monoclinic Tl₂LiRhH₆ (C2/m) by ML-r2SCAN => distance to the next valence band 0.42 eV
P42/mnm MnF2(110) on P63/mmc BN(0001) by ML-r2SCAN+rVV10 => interface dipole 0.2 eV
triclinic Ge₁₈F₄₂N₄O₄ (P1̄) by ML-r2SCAN+rVV10 shifted to the HSE06 gap => refractive index at 589 nm 1.6
monoclinic Sm₅Zn₄Au₆ (P2₁/c) by ML-r2SCAN => interband ε2 (0.5 eV) 98
tetragonal ZrTaPd₂Ge₄ (P4mm) by ML-r2SCAN => interband ε2 (1.25 eV) 37
tetragonal Ni₂GaZn₃ (P4/mmm) by ML-r2SCAN => elastic constant (C12) 118 GPa
TaMo2C2 (Pnma) by ML-r2SCAN => reflectance (550 nm) 54 %
a-H-Si (38 at.% Si, balance H, mass density 1.778 g cm⁻³) by ML-r2SCAN+rVV10 (remark: a learned potential made the glass; the potential biases the coordination) => mean coordination 4
monoclinic CaYMo₂O₆ (Pm) by ML-r2SCAN => magnon bandwidth 170 meV
Mg(101̄0) [P6₃/mmc] on Sr₂Si(100) [Pnma], fit 2 by ML-r2SCAN+rVV10 => shortest distance across 2.7 Å
orthorhombic Gd₂TeSe₂ (Immm), temp. 300 K by ML-r2SCAN+rVV10 => isochoric heat capacity 1.2 MJ/(m³ K)
Ca2CuRhHf2 (Pmmm) by ML-r2SCAN => lowest plasmon 12 eV
tetragonal La₂BRh₄Ga₃ (P4̄m2) by ML-r2SCAN => absorption of a small sphere in water (400 to 700 nm) 16 μm²/μm³
monoclinic Ca₃BeAg₂Ge₂S₈ (Pm), (103̄) slab, from the bulk band edges by ML-HSE06 => electron affinity 3.0 eV
La9Ag9GeP7Pd6 (Pm) by ML-r2SCAN => elastic constant (C13) 66 GPa
monoclinic BaCa₃CeInP₅ (P2₁/m) by ML-r2SCAN+rVV10 and r2SCAN => electron polaron mass 3.7 m_e